ML estimates:

[an ML model of a dielectric-dependent hybrid+SOC] KTa0.5Nb0.5O3/PbSnO3 on BiInO3(001) (remark: this method failed a lab check): valence band offset ΔEv (positive if lower in PbSnO₃) = -0.25 eV
[ML-r²SCAN+rVV10] Rb₂NaDyBr₆ (space group Fm-3m, No. 225), (110) face, from the bulk band edges (remark: 4f levels left out): valence band maximum below the vacuum level = 7.21 eV